These calculated values have been blurred a little, so none is exact.

For the binding energy of the complex ((Cl<sub>C</sub>-O<sub>i</sub>)<sup>•••</sup> formed from Cl<sub>C</sub><sup>•••</sup> + O<sub>i</sub><sup>×</sup>, positive if bound) of the Cl–O complex (Cl<sub>C</sub>–O<sub>i</sub>) in 4H-silicon carbide, approximate hybrid DFT (HSE06) yields 0.06 eV.
Using approximate PBE0, we find that the binding energy of the complex ((V<sub>O</sub>-V<sub>O</sub>)′′′ formed from V<sub>O</sub>′′ + V<sub>O</sub>′, positive if bound) for a vacancy of O next to a vacancy of O in monoclinic HfO2 (P21/c) is about 0.61 eV.
Next is the C–Mg complex (C<sub>N</sub>–Mg<sub>Si</sub>) in β-silicon nitride (P6<sub>3</sub>/m, hexagonal) (remark: C_N–Mg_Si can rearrange into a lower defect), where approximate PBE0 puts the binding energy of the complex ((C<sub>N</sub>-Mg<sub>Si</sub>)′′′ formed from C<sub>N</sub>′ + Mg<sub>Si</sub>′′, positive if bound) at -1.89 eV.
Approximate hybrid DFT (HSE06) puts the binding energy of the complex ((B<sub>Si</sub>-Ga<sub>Si</sub>)′ formed from B<sub>Si</sub><sup>×</sup> + Ga<sub>Si</sub>′, positive if bound) for the B–Ga complex (B<sub>Si</sub>–Ga<sub>Si</sub>) in 4H-silicon carbide (P6<sub>3</sub>mc, hexagonal) at 0.2 eV.
For reference, the approximate hybrid DFT (HSE06) binding energy of the complex (Fermi energy at the valence band edge, positive if bound) for the F–vacancy complex (F<sub>O</sub>–V<sub>O</sub>) in θ-aluminium oxide is -0.29 eV.
As for the Si–Si complex (Si<sub>Sc</sub>–Si<sub>Sc</sub>) in C-type scandium(III) oxide (remark: some electrons of Si_Sc–Si_Sc(-4) may be the host's own), the binding energy of the complex ((Si<sub>Sc</sub>-Si<sub>Sc</sub>)′′′′ formed from Si<sub>Sc</sub>′ + Si<sub>Sc</sub>′ + 2 e⁻, positive if bound) with approximate hybrid DFT (HSE06) comes out at about 1.4 eV.
The binding energy of the complex ((Ca<sub>Al</sub>-Ge<sub>Al</sub>)<sup>•</sup> formed from Ca<sub>Al</sub><sup>×</sup> + Ge<sub>Al</sub><sup>•</sup>, positive if bound) that approximate DFT (r2SCAN) assigns to Ca on Al's site next to Ge on Al's site in wurtzite AlN (P63mc) is about 0.29 eV.
